Machine-learning estimates for possibly hypothetical materials (not simulated directly).

With ML-r²SCAN+rVV10, we obtain for AgLa4Te5 (space group I4/mmm) an unscreened plasma frequency of 2.88 eV. Calculations on tetragonal InGaSb2(100) [zincblende (110)] deposited on tetragonal HfO2(100) with ML-r²SCAN+rVV10 with HSE06 band edges yield a valence band offset of InGaSb2 with respect to HfO2 of 3.91 eV. Calculations on Ag6 Ba2 Pd1 Pt6 (space group F222) with ML-r2SCAN yield an unscreened plasma frequency of 3.10 eV. Calculations on the (011) surface of Ti25Al3Ga2O20 (space group P2/m) with ML-r2SCAN yield a workfunction of 3.57 eV.